Estimates for ideal, clean interfaces

Task: estimate the ML-r2SCAN+rVV10 result for R-3m PtCoO2(01-12) on Pnma IrGe(001).
Answer: work per unit area to separate the interface into two free surfaces 1.9 J m-2

Q: What does ML-r2SCAN+rVV10 give for a film of HgIn(011̄2) on Ni₃S₂(213̄1)?
A: The work per unit area to separate the interface into two free surfaces is 1 J m-2.

Task: estimate the ML-r2SCAN+rVV10 result for a film of P₂O₅(100) on cubic CdS(110).
Answer: work per unit area to separate the interface into two free surfaces 0.2 J m-2

Q: What does ML-r2SCAN+rVV10 give for a film of GeS(100) on CuInTe₂(001)?
A: The work per unit area to separate the interface into two free surfaces is 0.3 J m-2.

Task: estimate the ML-r2SCAN+rVV10 result for a film of Bi(011̄2) on TiW(110) [bcc (110)].
Answer: work per unit area to separate the interface into two free surfaces 2.5 J m-2

Q: What does ML-r2SCAN+rVV10 give for Fm-3m Au(111) on R-3 Zn2SiO4(11-20) (remark: this method failed a lab check: work of separation)?
A: The work per unit area to separate the interface into two free surfaces is 0.9 J m-2.

Task: estimate the ML-r2SCAN+rVV10 result for a film of Co₂MnSi(110) on Sb₂S₃(100) (remark: this method failed a lab check: work of separation).
Answer: work per unit area to separate the interface into two free surfaces 1.7 J m-2

Q: What does ML-r2SCAN+rVV10 give for a film of CoGe(100) on MgAl₂Se₄(0001) (remark: this method failed a lab check: work of separation)?
A: The work per unit area to separate the interface into two free surfaces is 0.3 J m-2.

Q: What does ML-r2SCAN+rVV10 give for Fd-3m LuIr2(110) on P4/mmm MnIr(112)?
A: The work per unit area to separate the interface into two free surfaces is 5 J m-2.

Task: estimate the ML-r2SCAN+rVV10 result for Pnma Pt3Ge2(100) on Pm-3m CoAl(110).
Answer: work per unit area to separate the interface into two free surfaces 3.5 J m-2

Task: estimate the ML-r2SCAN+rVV10 result for P6/mmm ScB2(11-20) on I41/a HfGeO4(103) (remark: this method failed a lab check: work of separation).
Answer: work per unit area to separate the interface into two free surfaces 2.8 J m-2

Q: What does ML-r2SCAN+rVV10 give for a film of ZrB₂(112̄0) on LaCu₂(0001)?
A: The work per unit area to separate the interface into two free surfaces is 3.3 J m-2.